Within ML-r²SCAN+rVV10 with HSE06 band edges, the LiAlSi(100) (F-43m)/Bi2Te2Se(0001) (R-3m) heterojunction is found to have a valence band step from Bi2Te2Se to LiAlSi of 0.92 eV. the AuI(001) (P4_2/ncm)/InP(110) (F-43m) heterojunction was studied in ML-r²SCAN+rVV10 with HSE06 band edges, where its valence band step from InP to AuI equals 0.17 eV. Within ML-r²SCAN+rVV10 with HSE06 band edges, the MoS2(0001) (P6_3/mmc)/Ge2ON2(110) (Cmc2_1) heterojunction is found to have a valence band step from Ge2ON2 to MoS2 of 1.57 eV. the SrAs(10-10) (P-62m)/C(100) (Fd-3m) heterojunction, fit 3 was studied in ML-r²SCAN+rVV10 with HSE06 band edges, where its valence band step from C to SrAs equals 0.71 eV. Within ML-r²SCAN+rVV10 with HSE06 band edges, the ZrGeTe4(010) (Cmc2_1)/MgAl2O4(100) (Fd-3m) heterojunction is found to have a valence band step from MgAl2O4 to ZrGeTe4 of 4.35 eV. the YF3(101) (Pnma)/CaZrO3(001) (Pnma) heterojunction was studied in ML-r²SCAN+rVV10 with HSE06 band edges, where its valence band step from CaZrO3 to YF3 equals -3.19 eV. Within ML-r²SCAN+rVV10 with HSE06 band edges, the BaSrTi2O6(110) (I4mm) [perovskite (100)]/InGaAs2(100) (P-4m2) [zincblende (110)] heterojunction, fit 2 is found to have a valence band step from InGaAs2 to BaSrTi2O6 of -2.67 eV. the Bi2Se3O10(100) (C2/c)/KNdTe2(0001) (R-3m) heterojunction was studied in ML-r²SCAN+rVV10 with HSE06 band edges (remark: 4f levels left out), where its valence band step from KNdTe2 to Bi2Se3O10 equals -4.08 eV. Within ML-r²SCAN+rVV10 with HSE06 band edges, the MgF2(100) (P4_2/mnm)/SrCaGe(001) (Pnma) heterojunction, fit 2 is found to have a valence band step from SrCaGe to MgF2 of -7.20 eV. Fm-3m NaI(100) on Amm2 BaTiO3(010) was studied in ML-r²SCAN+rVV10 with HSE06 band edges, where its valence band step from BaTiO3 to NaI equals 1.16 eV. the Cs2PtCl6(111) (Fm-3m)/Ge(100) (Fd-3m) heterojunction was studied in ML-r²SCAN+rVV10 with HSE06 band edges, where its valence band step from Ge to Cs2PtCl6 equals -2.28 eV. P21/m ZrSe3(001) on P-3m1 HfS2(0001), fit 2 was studied in ML-r²SCAN+rVV10 with HSE06 band edges, where its valence band step from HfS2 to ZrSe3 equals 0.96 eV. Within ML-r²SCAN+rVV10 with HSE06 band edges, the PbSe(110) (Fm-3m)/SnO2(100) (P4_2/mnm) heterojunction is found to have a valence band step from SnO2 to PbSe of 3.23 eV. Within ML-r²SCAN+rVV10 with HSE06 band edges, the B6P(10-11) (R-3m)/ThSiO4(100) (I4_1/amd) heterojunction is found to have a valence band step from ThSiO4 to B6P of 2.71 eV. Ibam Ba2ZnAs2(110) on Pm-3m SrTiO3(100) was studied in ML-r²SCAN+rVV10 with HSE06 band edges, where its valence band step from SrTiO3 to Ba2ZnAs2 equals 3.16 eV. Within ML-r²SCAN+rVV10 with HSE06 band edges, the AlSb(110) (F-43m)/Li3NbO4(110) (I-43m) heterojunction is found to have a valence band step from Li3NbO4 to AlSb of 3.94 eV. Within ML-r²SCAN+rVV10 with HSE06 band edges, the RbSmSe2(11-20) (R-3m)/SrCaSi(100) (Pnma) heterojunction (remark: 4f levels left out) is found to have a valence band step from SrCaSi to RbSmSe2 of -2.04 eV. the MgTiO3(01-12) (R-3)/YScO3(100) (Pnma) heterojunction was studied in ML-r²SCAN+rVV10 with HSE06 band edges, where its valence band step from YScO3 to MgTiO3 equals -0.32 eV. Within ML-r²SCAN+rVV10 with HSE06 band edges, Pnma LaYO3(001) on P4mm PdHfO3(100) is found to have a valence band step from PdHfO3 to LaYO3 of -0.92 eV. Within ML-r²SCAN+rVV10 with HSE06 band edges, the KBr(110) (Fm-3m)/MgGeP2(110) (I-42d) heterojunction is found to have a valence band step from MgGeP2 to KBr of -2.40 eV. I41/a SrZnF4(001) on Pnma Ca2Sn(100) was studied in ML-r²SCAN+rVV10 with HSE06 band edges, where its valence band step from Ca2Sn to SrZnF4 equals -6.72 eV. Within ML-r²SCAN+rVV10 with HSE06 band edges, the AlAs(110) (F-43m)/Nd2O2Te(101) (I4/mmm) heterojunction, fit 2 (remark: 4f levels left out) is found to have a valence band step from Nd2O2Te to AlAs of -1.34 eV. Within ML-r²SCAN+rVV10 with HSE06 band edges, the RbLaS2(0001) (R-3m)/CaCrO4(100) (I4_1/amd) heterojunction is found to have a valence band step from CaCrO4 to RbLaS2 of 3.07 eV. Within ML-r²SCAN+rVV10 with HSE06 band edges, R-3m YOF(0001) on P63/mmc GaS(0001) is found to have a valence band step from GaS to YOF of -1.26 eV. R-3m KPrS2(10-14) on Pnma MoO3(100) was studied in ML-r²SCAN+rVV10 with HSE06 band edges (remark: 4f levels left out), where its valence band step from MoO3 to KPrS2 equals 2.70 eV. Within ML-r²SCAN+rVV10 with HSE06 band edges, the Hf2N2S(0001) (P-3m1)/BiGaO3(100) (Pcca) heterojunction, fit 3 is found to have a valence band step from BiGaO3 to Hf2N2S of 1.56 eV. Within ML-r²SCAN+rVV10 with HSE06 band edges, F-43m BN(111)B on R-3m BaTiF6(11-20) is found to have a valence band step from BaTiF6 to BN of 4.66 eV. the Cu2ZnGeSe4(001) (I-42m)/SiB3(110) (Imma) heterojunction was studied in ML-r²SCAN+rVV10 with HSE06 band edges, where its valence band step from SiB3 to Cu2ZnGeSe4 equals 0.52 eV. Within ML-r²SCAN+rVV10 with HSE06 band edges, the HfS2(0001) (P-3m1)/Ca2SnO4(010) (Pbam) heterojunction is found to have a valence band step from Ca2SnO4 to HfS2 of 0.22 eV. F-43m LiZnP(110) on P-3m1 CaO2H2(0001) was studied in ML-r²SCAN+rVV10 with HSE06 band edges, where its valence band step from CaO2H2 to LiZnP equals 3.60 eV. Within ML-r²SCAN+rVV10 with HSE06 band edges, 4H SiC(0001)A on F-43m ScPtSb(100) is found to have a valence band step from ScPtSb to SiC of -1.74 eV. the SrF2(111) (Fm-3m)/CuInS2(110) (I-42d) heterojunction, fit 2 was studied in ML-r²SCAN+rVV10 with HSE06 band edges, where its valence band step from CuInS2 to SrF2 equals -4.76 eV.